Surrogate-model predictions for known or invented materials (not first-principles results):

GaSb(001) with a HfGa2 overlayer
functional: ML-DFT (r2SCAN)
γ_int: 0.98 J m⁻²

Mg3Sn4N2 (space group P63/mmc, No. 194)
functional: ML-DFT (r2SCAN)
shear modulus μ: 30.4 GPa

ScW gate electrode on a-HfSiO4, with 4.5 O/nm² at the interface
functional: ML-DFT (r2SCAN)
remark: a learned potential made the glass
work of separation with slabs frozen at the interface geometry: 2.62 J m⁻²

monolayer MoSSe (Se side down) on Ir(111)
functional: ML-r²SCAN+rVV10
unrelaxed interfacial cleavage energy: 1.17 J m⁻²

BaSe3S4 (space group P3, No. 143)
functional: ML-DFT (r2SCAN)
shear modulus μ: 7.2 GPa

Ga4SnBi (space group F-43m, No. 216)
functional: ML-DFT (r2SCAN)
intrinsic resistivity at 300 K: 16.3 μΩ cm

Te2WO9(110) surface (space group P21, No. 4), from the bulk band edges
functional: ML-hybrid DFT (HSE06)
ionisation energy: 10.31 eV

RhSbS3 (space group Pnma), Br on S's site, in the growth that favours it most
functional: ML-r²SCAN with HSE06 band edges
remark: further charges may be stable
formation energy with the Fermi level at midgap: 1.12 eV

Si25Se28Te37S10 glass
functional: ML-r²SCAN+D3
remark: a learned potential made the glass
formation energy E_f: -0.20 eV atom⁻¹

Ba2CuMoO6 (space group P-1), at 300 K
functional: ML-DFT (r2SCAN)
isotopically pure κ_ph: 2.52 W/mK

CaMgAs2O7 (space group P-1, No. 2), substitutional Li on the Ca site
functional: ML-r²SCAN with HSE06 band edges
remark: further charges may be stable
transition level ε(0/1−) measured from the VBM: 1.68 eV

BaMn2 (space group P6/mmm, No. 191)
functional: ML-PBEsol + SOC
intrinsic resistivity at 300 K: 90 μΩ cm